# Surrogate-model predictions for real and hypothetical materials

formula & symmetry & case & theory & remark & result \\
\hline
KNb4S8 & P6_3/mmc & - & ML-r²SCAN, quasi-harmonic to first order & - & mean linear thermal expansion at 300 K by r2SCAN 15.4 10⁻⁶/K \\
CsNbB2O6 & Pmn2_1 & interstitial H & ML-HSE06 & further charges may be stable & transition level above valence band (0/-1) 4.33 eV \\